ML-HSE06 + spin-orbit coupling gives the Ga0.5In0.5P–InAs heterointerface, strained to InP (001) (remark: this method failed a lab check) a conduction band offset (InAs relative to In0.5Ga0.5P) of -0.66 eV.
ML-HSE06 + spin-orbit coupling gives the Cd0.8125Hg0.1875S–Ga0.0625In0.9375P heterointerface, strained to InP (001) (remark: this method failed a lab check) a conduction band offset (In0.9375Ga0.0625P relative to Hg0.1875Cd0.8125S) of 0.38 eV.
ML-HSE06 + spin-orbit coupling predicts that the In0.0625Al0.5625Ga0.375Sb–CdTe0.25S0.75 heterointerface, strained to In0.8125Al0.1875P (001) (remark: this method failed a lab check) has a conduction band offset (CdS0.75Te0.25 relative to In0.0625Al0.5625Ga0.375Sb) of -0.81 eV.
ML-HSE06 + spin-orbit coupling predicts that the In0.625Al0.1875Ga0.1875P–In0.125Al0.1875Ga0.6875As heterointerface, strained to GaAs (001) (remark: this method failed a lab check) has a conduction band offset (In0.125Al0.1875Ga0.6875As relative to In0.625Al0.1875Ga0.1875P) of -0.16 eV.
ML-HSE06 + spin-orbit coupling gives the GaSb0.5As0.5–GaAs heterointerface, strained to InP (110) (remark: this method failed a lab check) a conduction band offset (GaAs relative to GaAs0.5Sb0.5) of -0.42 eV.
ML-HSE06 + spin-orbit coupling gives the Zn0.625Mg0.375O–Ga0.75Al0.25N heterointerface, strained to In0.1875Ga0.8125N (0001) (remark: this method failed a lab check) a conduction band offset (Al0.25Ga0.75N relative to Mg0.375Zn0.625O) of 0.04 eV.
ML-HSE06 + spin-orbit coupling gives ZnSe0.4375Te0.5625/MgSe0.6875Te0.3125 on InP(001) (remark: this method failed a lab check) a conduction band offset (MgSe0.6875Te0.3125 relative to ZnSe0.4375Te0.5625) of 0.17 eV.
ML-HSE06 + spin-orbit coupling gives the ZnTe0.9375Se0.0625–MgS0.25Se0.5625Te0.1875 heterointerface, strained to ZnSe0.0625Te0.9375 (110) (remark: this method failed a lab check) a conduction band offset (MgS0.25Se0.5625Te0.1875 relative to ZnSe0.0625Te0.9375) of -0.29 eV.
ML-HSE06 + spin-orbit coupling gives InAs/In0.5Ga0.5As on GaSb(001) (remark: this method failed a lab check) a conduction band offset (In0.5Ga0.5As relative to InAs) of 0.09 eV.
ML-HSE06 + spin-orbit coupling predicts that the Al0.9375In0.0625P–GaSb0.5As0.5 heterointerface, strained to GaAs (001) (remark: this method failed a lab check) has a conduction band offset (GaAs0.5Sb0.5 relative to In0.0625Al0.9375P) of 0.46 eV.
ML-HSE06 + spin-orbit coupling gives the Ga0.0625Al0.9375Sb–Al0.375Ga0.625As0.8125P0.1875 heterointerface, strained to Ge (110) (remark: this method failed a lab check) a conduction band offset (Al0.375Ga0.625As0.8125P0.1875 relative to Al0.9375Ga0.0625Sb) of 0.56 eV.
ML-HSE06 + spin-orbit coupling gives the Ga0.375In0.625As–In0.9375Al0.0625As0.25P0.75 heterointerface, strained to Zn0.5Cd0.3125Mg0.1875Te (001) (remark: this method failed a lab check) a conduction band offset (In0.9375Al0.0625As0.25P0.75 relative to In0.625Ga0.375As) of 0.41 eV.
ML-HSE06 + spin-orbit coupling gives Al0.25Ga0.75As/Hg0.25Zn0.75Se on Al0.0625Ga0.9375As(110) (remark: this method failed a lab check) a conduction band offset (Hg0.25Zn0.75Se relative to Al0.25Ga0.75As) of -0.61 eV.
ML-HSE06 + spin-orbit coupling gives the InP0.25As0.75–CdSe0.5625S0.4375 heterointerface, strained to InAs (001) (remark: this method failed a lab check) a conduction band offset (CdS0.4375Se0.5625 relative to InAs0.75P0.25) of 0.22 eV.
ML-HSE06 + spin-orbit coupling predicts that the Ga0.5In0.5As–Al0.4375Ga0.5625As0.25Sb0.75 heterointerface, strained to GaSb (001) (remark: this method failed a lab check) has a conduction band offset (Al0.4375Ga0.5625As0.25Sb0.75 relative to In0.5Ga0.5As) of 0.97 eV.
ML-HSE06 + spin-orbit coupling gives the In0.9375Al0.0625As0.375P0.625–In0.0625Al0.1875Ga0.75As heterointerface, strained to GaAs (001) (remark: this method failed a lab check) a conduction band offset (In0.0625Al0.1875Ga0.75As relative to In0.9375Al0.0625As0.375P0.625) of 0.32 eV.
ML-HSE06 + spin-orbit coupling predicts that the Ga0.75In0.25As–In0.75Al0.25As0.75Sb0.25 heterointerface, strained to GaSb (001) (remark: this method failed a lab check) has a conduction band offset (In0.75Al0.25As0.75Sb0.25 relative to In0.25Ga0.75As) of 0.29 eV.
ML-HSE06 + spin-orbit coupling predicts that In0.75Al0.1875Ga0.0625As0.75Sb0.25/InAs0.8125Sb0.1875 on GaSb(001) (remark: this method failed a lab check) has a conduction band offset (InAs0.8125Sb0.1875 relative to In0.75Al0.1875Ga0.0625As0.75Sb0.25) of -0.27 eV.
ML-HSE06 + spin-orbit coupling gives GaAs0.75Sb0.25/Al0.125Ga0.875As0.625Sb0.375 on AlAs0.75P0.25(001) (remark: this method failed a lab check) a conduction band offset (Al0.125Ga0.875As0.625Sb0.375 relative to GaAs0.75Sb0.25) of 0.15 eV.
ML-HSE06 + spin-orbit coupling predicts that the AlP0.4375As0.5625–GaP0.4375As0.5625 heterointerface, strained to AlP (001) (remark: this method failed a lab check) has a conduction band offset (GaAs0.5625P0.4375 relative to AlAs0.5625P0.4375) of 0.57 eV.
ML-HSE06 + spin-orbit coupling gives the In0.25Ga0.75As0.125Sb0.875–InSb0.25As0.75 heterointerface, strained to InP (001) (remark: this method failed a lab check) a conduction band offset (InAs0.75Sb0.25 relative to In0.25Ga0.75As0.125Sb0.875) of -0.73 eV.
ML-HSE06 + spin-orbit coupling gives Al0.5Ga0.5As0.125P0.875/In0.5Ga0.5P on GaAs(110) (remark: this method failed a lab check) a conduction band offset (In0.5Ga0.5P relative to Al0.5Ga0.5As0.125P0.875) of 0.07 eV.
ML-HSE06 + spin-orbit coupling predicts that the Ge0.8125Si0.1875–Al0.875Ga0.125As0.9375Sb0.0625 heterointerface, strained to GaAs0.3125P0.6875 (110) (remark: this method failed a lab check) has a conduction band offset (Al0.875Ga0.125As0.9375Sb0.0625 relative to Si0.1875Ge0.8125) of -0.19 eV.
ML-HSE06 + spin-orbit coupling gives In0.5Al0.5As0.75P0.25/GaAs on GaAs(001) (remark: this method failed a lab check) a conduction band offset (GaAs relative to In0.5Al0.5As0.75P0.25) of -0.20 eV.